Output of a DFT surrogate for possibly hypothetical materials:

At the ML-r2SCAN level, selenium in nickel at 550 K shows a free energy of segregation to grain boundaries of -0.9 eV.
According to ML-r2SCAN, Mn in W at 600 K has a free energy of segregation to grain boundaries of -0.7 eV.